# A fitted model's guesses for possibly hypothetical materials (not calculations)

[ML-r²SCAN+rVV10] amorphous Ge21P8S55Bi16 (remark: a learned potential made the glass): Young's modulus E = 21.4 GPa
[ML-r²SCAN+rVV10] amorphous Mg–In–Zn–Ga–O (15 at.% Mg, 12.7 at.% In, 12.3 at.% Zn, 5.5 at.% Ga and 54.5 at.% O) (remark: a learned potential made the glass): Young's modulus E = 109 GPa
[ML-r²SCAN+rVV10] amorphous Hf–Zr–O–N (34.8 at.% Hf, 2.2 at.% Zr, 40.9 at.% O and 22 at.% N) (remark: a learned potential made the glass): Young's modulus E = 164 GPa
[ML-r²SCAN+rVV10] amorphous Zr–Si–P–O (19.8 at.% Zr, 10.9 at.% Si, 2.3 at.% P and 67.1 at.% O) (remark: a learned potential made the glass): Young's modulus E = 98 GPa
[ML-r²SCAN+rVV10] amorphous Si–Y–La–Sn–O (20.3 at.% Si, 11 at.% Y, 2.5 at.% La, 1.8 at.% Sn and 64.4 at.% O) (remark: a learned potential made the glass): Young's modulus E = 84 GPa
[ML-r²SCAN+rVV10] amorphous GeAsTe (atomic ratio Ge:As:Te = 30:49:21) (remark: a learned potential made the glass): Young's modulus E = 33.8 GPa
[ML-r²SCAN+rVV10] amorphous Ge75Zr14Ti11 oxide (remark: a learned potential made the glass): Young's modulus E = 55 GPa
[ML-r²SCAN+rVV10] amorphous Hf53Zr24Y23 oxide (remark: a learned potential made the glass): Young's modulus E = 139 GPa